Estimates for ideal, clean interfaces

{"compound": "orthorhombic Cu₃Al(021)/rhombohedral Ga₂O₃(0001) interface", "method": "surrogate r2SCAN+rVV10", "remark": "this method failed a lab check: work of separation", "ideal work of separation [J/m²]": 1.91}